Estimates for ideal, clean interfaces

## P-62m TaN(10-11) on Fd-3m YPt2(110)
estimated r2SCAN+rVV10 results
work of separation: 2.95 J/m2

## Pb(111)/CrB-structured YSi(010)
estimated r2SCAN+rVV10 results
remark: this method has passed no lab check, and failed one on pairs that react
work of separation: 1.35 J/m2

## Pm-3m SrHg(110) on Pbcm CaNb2O4(100)
estimated r2SCAN+rVV10 results
remark: this method failed a lab check: work of separation
work of separation: 1.05 J/m2

## Fm3̄m Co₂FeAl(100) with an I4̄ Ni₃P(100) overlayer
estimated r2SCAN+rVV10 results
work of separation: 3.92 J/m2